Estimates from a network trained on simulations for known or invented materials (not calculations):

We ran ML-r2SCAN on Bi1 Ga2 Zr1 (Fm-3m, no. 225) and found that its reflectivity for light of wavelength 650 nm is 64.6 %.

When O6 Ra3 Se1 (R-3, no. 148) is calculated with ML-r²SCAN shifted to the HSE06 gap, the absorption threshold for vertical transitions at α = 1 μm⁻¹ is 4.89 eV.

We ran ML-r2SCAN on LaAu2Pb3 (P6/mmm) and found that its volume-specific absorption cross-section σ_abs/V of a small sphere in H₂O (700–1350 nm) is 3.95 μm²/μm³.

We ran ML-r2SCAN on K1 O5 Ru1 Sn1 (C2/c, no. 15) and found that its predicted hydrostatic deformation potential of the lowest direct gap (dE/d ln V) is -0.58 eV.

We ran ML-r2SCAN on Sr6InGe2 (Immm) and found that its solar absorptance αs (opaque) is 54.5 %.

When Ag3 Li1 Mn1 Sr1 (C2/m, no. 12) is calculated with ML-r2SCAN, the volume-specific absorption cross-section σ_abs/V of a small sphere in H₂O (400–700 nm) is 30.9 μm²/μm³.

When WNiGe (Pnma) is calculated with ML-r2SCAN, the elastic tensor component C13 is 164 GPa.

When SrRuP (Pnma) is calculated with ML-r2SCAN, the A^U is 1.28.